Compound & Method & Remark & Result \\
\hline
AlSb/In0.375Al0.375Ga0.25As0.5Sb0.5 on MgSe(001) & ML-HSE06 + spin-orbit coupling & this method failed a lab check & CBO (In$_{0.375}$Al$_{0.375}$Ga$_{0.25}$As$_{0.5}$Sb$_{0.5}$ relative to AlSb) -0.2 eV \\
In$_{0.375}$Ga$_{0.625}$As$_{0.5625}$Sb$_{0.4375}$/In$_{0.25}$Al$_{0.625}$Ga$_{0.125}$As$_{0.75}$P$_{0.25}$ heterojunction, pseudomorphic on GaAs(001) & ML-HSE06 + spin-orbit coupling & this method failed a lab check & CBO (In$_{0.25}$Al$_{0.625}$Ga$_{0.125}$As$_{0.75}$P$_{0.25}$ relative to In$_{0.375}$Ga$_{0.625}$As$_{0.5625}$Sb$_{0.4375}$) 0.3 eV \\
MgSe$_{0.9375}$Te$_{0.0625}$/GaAs$_{0.5625}$Sb$_{0.4375}$ heterojunction, pseudomorphic on AlAs$_{0.3125}$Sb$_{0.6875}$(001) & ML-HSE06 + spin-orbit coupling & this method failed a lab check & CBO (GaAs$_{0.5625}$Sb$_{0.4375}$ relative to MgSe$_{0.9375}$Te$_{0.0625}$) -0.7 eV \\
In$_{0.4375}$Al$_{0.5625}$As/In$_{0.125}$Al$_{0.875}$As heterojunction, pseudomorphic on ZnTe(001) & ML-HSE06 + spin-orbit coupling & this method failed a lab check & CBO (In$_{0.125}$Al$_{0.875}$As relative to In$_{0.4375}$Al$_{0.5625}$As) 0.2 eV \\
Zn$_{0.625}$Cd$_{0.375}$Se/In$_{0.3125}$Al$_{0.6875}$As$_{0.9375}$P$_{0.0625}$ heterojunction, pseudomorphic on AlP$_{0.8125}$Sb$_{0.1875}$(001) & ML-HSE06 + spin-orbit coupling & this method failed a lab check & CBO (In$_{0.3125}$Al$_{0.6875}$As$_{0.9375}$P$_{0.0625}$ relative to Zn$_{0.625}$Cd$_{0.375}$Se) 0.4 eV \\
AlAs/InP heterojunction, pseudomorphic on AlAs$_{0.6875}$P$_{0.3125}$(001) & ML-HSE06 + spin-orbit coupling & this method failed a lab check & CBO (InP relative to AlAs) -0.2 eV \\
Al$_{0.8125}$Ga$_{0.1875}$N/Mg$_{0.0625}$Cd$_{0.25}$Zn$_{0.6875}$O heterojunction, pseudomorphic on ZnO(0001) & ML-HSE06 + spin-orbit coupling & this method failed a lab check & CBO (Mg$_{0.0625}$Cd$_{0.25}$Zn$_{0.6875}$O relative to Al$_{0.8125}$Ga$_{0.1875}$N) -1.6 eV \\
In0.375Ga0.625As0.5Sb0.5/Hg0.6875Cd0.3125Se on GaAs0.375Sb0.625(001) & ML-HSE06 + spin-orbit coupling & this method failed a lab check & CBO (Hg$_{0.6875}$Cd$_{0.3125}$Se relative to In$_{0.375}$Ga$_{0.625}$As$_{0.5}$Sb$_{0.5}$) -0.8 eV \\
In$_{0.25}$Ga$_{0.75}$As$_{0.5}$Sb$_{0.5}$/Al$_{0.25}$Ga$_{0.75}$As$_{0.875}$P$_{0.125}$ heterojunction, pseudomorphic on InAs$_{0.0625}$P$_{0.9375}$(001) & ML-HSE06 + spin-orbit coupling & this method failed a lab check & CBO (Al$_{0.25}$Ga$_{0.75}$As$_{0.875}$P$_{0.125}$ relative to In$_{0.25}$Ga$_{0.75}$As$_{0.5}$Sb$_{0.5}$) 0.1 eV \\
In$_{0.6875}$Ga$_{0.3125}$As/Zn$_{0.25}$Cd$_{0.125}$Mg$_{0.625}$Se heterojunction, pseudomorphic on MgSe$_{0.5625}$Te$_{0.4375}$(001) & ML-HSE06 + spin-orbit coupling & this method failed a lab check & CBO (Zn$_{0.25}$Cd$_{0.125}$Mg$_{0.625}$Se relative to In$_{0.6875}$Ga$_{0.3125}$As) 1.0 eV \\
Ge/MgS$_{0.875}$Te$_{0.125}$ heterojunction, pseudomorphic on ZnS$_{0.375}$Se$_{0.625}$(110) & ML-HSE06 + spin-orbit coupling & this method failed a lab check & CBO (MgS$_{0.875}$Te$_{0.125}$ relative to Ge) 0.4 eV \\
Si$_{0.21875}$Ge$_{0.6875}$Sn$_{0.09375}$/Al$_{0.5}$Ga$_{0.5}$As$_{0.8125}$P$_{0.1875}$ heterojunction, pseudomorphic on Si$_{0.5}$Ge$_{0.5}$(001) & ML-HSE06 + spin-orbit coupling & this method failed a lab check & CBO (Al$_{0.5}$Ga$_{0.5}$As$_{0.8125}$P$_{0.1875}$ relative to Si$_{0.21875}$Ge$_{0.6875}$Sn$_{0.09375}$) 0.1 eV \\
Si0.875Ge0.125/GaAs0.75Sb0.25 on Si0.03125Ge0.96875(001) & ML-HSE06 + spin-orbit coupling & this method failed a lab check & CBO (GaAs$_{0.75}$Sb$_{0.25}$ relative to Si$_{0.875}$Ge$_{0.125}$) 0.6 eV \\
In$_{0.4375}$Ga$_{0.5625}$As/In$_{0.125}$Al$_{0.75}$Ga$_{0.125}$As$_{0.4375}$Sb$_{0.5625}$ heterojunction, pseudomorphic on InP(001) & ML-HSE06 + spin-orbit coupling & this method failed a lab check & CBO (In$_{0.125}$Al$_{0.75}$Ga$_{0.125}$As$_{0.4375}$Sb$_{0.5625}$ relative to In$_{0.4375}$Ga$_{0.5625}$As) 1.0 eV \\
Al$_{0.5}$Ga$_{0.5}$As/In$_{0.5}$Al$_{0.5}$P heterojunction, pseudomorphic on GaAs(001) & ML-HSE06 + spin-orbit coupling & this method failed a lab check & CBO (In$_{0.5}$Al$_{0.5}$P relative to Al$_{0.5}$Ga$_{0.5}$As) -0.3 eV \\
ZnSe$_{0.3125}$Te$_{0.6875}$/InAs$_{0.875}$P$_{0.125}$ heterojunction, pseudomorphic on InP(001) & ML-HSE06 + spin-orbit coupling & this method failed a lab check & CBO (InAs$_{0.875}$P$_{0.125}$ relative to ZnSe$_{0.3125}$Te$_{0.6875}$) -1.2 eV \\
AlAs$_{0.875}$P$_{0.125}$/ZnSe heterojunction, pseudomorphic on GaAs(001) & ML-HSE06 + spin-orbit coupling & this method failed a lab check & CBO (ZnSe relative to AlAs$_{0.875}$P$_{0.125}$) -0.1 eV \\
Hg$_{0.5}$Mg$_{0.5}$S/Al$_{0.6875}$Ga$_{0.3125}$As heterojunction, pseudomorphic on Ge(110) & ML-HSE06 + spin-orbit coupling & this method failed a lab check & CBO (Al$_{0.6875}$Ga$_{0.3125}$As relative to Hg$_{0.5}$Mg$_{0.5}$S) 1.0 eV \\
In$_{0.25}$Ga$_{0.75}$As$_{0.75}$Sb$_{0.25}$/In$_{0.5}$Al$_{0.5}$As heterojunction, pseudomorphic on InP(001) & ML-HSE06 + spin-orbit coupling & this method failed a lab check & CBO (In$_{0.5}$Al$_{0.5}$As relative to In$_{0.25}$Ga$_{0.75}$As$_{0.75}$Sb$_{0.25}$) 0.3 eV \\
In$_{0.75}$Ga$_{0.25}$As/In$_{0.0625}$Ga$_{0.9375}$Sb heterojunction, pseudomorphic on InP(001) & ML-HSE06 + spin-orbit coupling & this method failed a lab check & CBO (In$_{0.0625}$Ga$_{0.9375}$Sb relative to In$_{0.75}$Ga$_{0.25}$As) 0.9 eV \\
Cd$_{0.5}$Mg$_{0.5}$S$_{0.625}$Te$_{0.375}$/AlSb heterojunction, pseudomorphic on GaSb(001) & ML-HSE06 + spin-orbit coupling & this method failed a lab check & CBO (AlSb relative to Cd$_{0.5}$Mg$_{0.5}$S$_{0.625}$Te$_{0.375}$) 0.7 eV \\
InP0.5625Sb0.4375/In0.25Al0.75Sb on GaSb(001) & ML-HSE06 + spin-orbit coupling & this method failed a lab check & CBO (In$_{0.25}$Al$_{0.75}$Sb relative to InP$_{0.5625}$Sb$_{0.4375}$) 0.9 eV \\
In$_{0.0625}$Ga$_{0.9375}$P$_{0.125}$Sb$_{0.875}$/InAs heterojunction, pseudomorphic on InP(001) & ML-HSE06 + spin-orbit coupling & this method failed a lab check & CBO (InAs relative to In$_{0.0625}$Ga$_{0.9375}$P$_{0.125}$Sb$_{0.875}$) -0.9 eV \\
In0.5Al0.5As0.9375P0.0625/InAs0.125P0.875 on InP(001) & ML-HSE06 + spin-orbit coupling & this method failed a lab check & CBO (InAs$_{0.125}$P$_{0.875}$ relative to In$_{0.5}$Al$_{0.5}$As$_{0.9375}$P$_{0.0625}$) -0.3 eV \\